Machine-learning estimates, not calculations

[ML-predicted r2SCAN] 3C-SiC, Zn_Si–V_Si complex in charge state -1: kinetic barrier to long-range diffusion = 3.99 eV
[ML-predicted HSE06] alpha-quartz SiO2, C_O-Na_Si complex: binding energy (positive if they attract) (C_O(0) + Na_Si(-3) → C_O–Na_Si(-3)) = 0.22 eV
[ML-estimated HSE06] CaF2 (space group Fm-3m), interstitially diffusing Br in charge state +3, fluorite-type: kinetic barrier to long-range diffusion = 1.98 eV
[estimated HSE06] α-Al2O3, one Zr atom in place of a host Al atom in the first coordination shell of one Ni atom in an interstitial position: binding energy for Zr_Al(+1) + Ni_i(+1) → Zr_Al–Ni_i(+2) = -0.27 eV